Machine-learning estimates, not calculations

{"formula": "beta-Ga2O3", "case": "first-neighbour pair formed by the As-on-O substitution and one N atom in an interstitial position", "xc": "estimated HSE06", "binding energy for As_O(0) + N_i(0) → As_O–N_i(0) [eV]": 0.96}
{"formula": "SiGe, ordered as zinc blende (the real alloy is random)", "case": "Si on the Ge site paired with the Si vacancy", "xc": "ML-predicted HSE06", "binding energy (positive if they attract) (Si_Ge(0) + v_Si(0) → Si_Ge–v_Si(0)) [eV]": 0.66}
{"formula": "bixbyite In2O3", "case": "Fe_i interstitial beside a Co interstitial", "xc": "ML-HSE06", "binding energy with the Fermi level at the host's own trapped hole's level [eV]": -2.5}
{"formula": "diamond cubic Si", "case": "complex of C on the Si site and interstitial Co", "xc": "surrogate HSE06", "complex binding energy with E_F at mid-gap [eV]": -0.11}
{"formula": "3C-SiC", "sg": "F-43m", "case": "As occupying one C site next to Au on the C sublattice", "xc": "ML-HSE06", "pair binding energy (As_C(+1) + Au_C(-1) → As_C–Au_C(0)) [eV]": 0.55}
{"formula": "diamond", "case": "extra Co atom between lattice sites adjacent to interstitial C", "xc": "ML-predicted HSE06", "neutral complex dissociation energy [eV]": 3.86}
{"formula": "m-HfO2", "case": "substitutional As on the Hf site as a nearest neighbour of substitutional Ti on the Hf site", "xc": "surrogate HSE06", "binding energy (positive if they attract) (As_Hf(-1) + Ti_Hf(-1) → As_Hf–Ti_Hf(-2)) [eV]": 0.01}
{"formula": "α-Al2O3", "case": "Fe on Al's site next to Ti on Al's site", "xc": "estimated HSE06", "binding energy evaluated at mid-gap [eV]": 0.61}
{"formula": "zinc-blende ZnS", "case": "nearest-neighbour pair of the Co_i defect and the Na interstitial", "xc": "estimated HSE06", "charge-conserving binding energy for Co_i(+1) + Na_i(+1) → Co_i–Na_i(+2) [eV]": -0.29}
{"formula": "beta-Si3N4", "sg": "P63/m", "case": "Sr on Si's site next to a vacancy of N", "xc": "surrogate HSE06", "binding energy of the pair in charge state -1 [eV]": 4.23}
{"formula": "zircon-type HfSiO4", "case": "Mo substituting for Si as a nearest neighbour of Y on the Hf sublattice", "xc": "surrogate HSE06", "complex binding energy, Mo_Si(-2) + Y_Hf(-1) → Mo_Si–Y_Hf(-3) [eV]": -0.44}
{"formula": "monoclinic ZrO2", "case": "La replacing a Zr atom next to a Co_i interstitial", "xc": "ML-HSE06", "binding energy (attraction positive) for La_Zr(-1) + Co_i(0) → La_Zr–Co_i(-1) [eV]": 0.31}
{"formula": "wurtzite GaN", "case": "1NN complex of the F_N substitutional defect with the Ga interstitial", "xc": "ML-HSE06", "binding energy of the -1 complex [eV]": 2.03}
{"formula": "litharge-type SnO", "case": "phosphorus at a tin site beside carbon replacing an oxygen atom", "xc": "surrogate HSE06", "binding energy of the +5 complex [eV]": 1.65}
{"formula": "BN", "sg": "F-43m", "case": "Cl substituting for N next to an Y atom occupying a B site", "xc": "ML-HSE06", "pair binding energy at total charge +1 [eV]": 0.83}
{"formula": "HfZrO4", "sg": "Pc", "case": "substitutional Na on the Hf sublattice next to Sr replacing a Zr atom, an ordered alloy", "xc": "ML-HSE06", "charge-neutral pair binding energy [eV]": 1.18}
{"formula": "2H-AlN", "case": "substitutional Ca on the Al sublattice next to a N atom occupying an Al site", "xc": "ML-predicted HSE06", "pair binding energy at total charge -4 [eV]": -0.49}
{"formula": "tetragonal SrTiO3", "case": "carbon at a strontium site paired with an yttrium atom occupying a strontium site", "xc": "ML-HSE06", "binding energy of the pair in charge state +3 [eV]": 0.13}
{"formula": "wurtzite ZnO", "case": "In_Zn-Zn_i pair", "xc": "surrogate HSE06", "energy gain upon In_Zn(+1) + Zn_i(+2) → In_Zn–Zn_i(+3) [eV]": -1.12}
{"formula": "B1 MgO", "case": "nearest-neighbour pair of Ti substituting for Mg and Cu at an interstitial site", "xc": "surrogate HSE06", "binding energy in the neutral charge state [eV]": 0.83}
{"formula": "CuAu-I ordered InGaAs2", "sg": "P-4m2", "case": "W_Ga-O_i pair, an ordered alloy", "xc": "surrogate HSE06", "binding energy of the +2 complex [eV]": 0.12}
{"formula": "alpha-quartz silica", "sg": "No. 154", "case": "vanadium in an interstitial position adjacent to an O interstitial", "xc": "ML-predicted HSE06", "binding energy (positive if they attract) (between neutral defects) [eV]": 4.84}
{"formula": "bulk 2H-MoS2", "case": "missing molybdenum atom beside a N_S substitution", "xc": "ML-estimated HSE06", "binding energy of the neutral pair [eV]": 0.45}
{"formula": "zinc-blende GaAs", "case": "complex of a germanium atom occupying a gallium site and an extra, interstitial fluorine atom", "xc": "ML-HSE06", "neutral-state association energy [eV]": 1.63}